Output of a DFT surrogate for possibly hypothetical materials (not first-principles results)

* LiV2C21S4 [Im-3m]: ML-r2SCAN G 88 GPa
* HfV<sub>2</sub>NiPt<sub>3</sub>Au<sub>2</sub> [No. 35]: ML-r2SCAN+rVV10 G 75 GPa
* Mg<sub>2</sub>PtAl<sub>2</sub>Si [No. 187]: ML-r2SCAN G 39.9 GPa
* NaCo₄B₄ [P4₂/n, no. 86]: ML-r2SCAN G 110 GPa